Co(0001) on SrSnO3(001) (orthorhombic perovskite structure) was studied in ML-r²SCAN+rVV10 with HSE06 band edges, where its n-type Schottky barrier equals 0.19 eV. Within ML-r²SCAN+rVV10 with HSE06 band edges, the Ti(0001)–B2O3(01−11) interface is found to have an n-type Schottky barrier of 3.19 eV. Within ML-r²SCAN+rVV10 with HSE06 band edges, the Cd(0001)–CaCO3(10−14) interface is found to have an n-type Schottky barrier of 3.35 eV. Within ML-r²SCAN+rVV10 with HSE06 band edges, K(110) on SiC(11−20) (4H structure) is found to have an n-type Schottky barrier of 1.35 eV.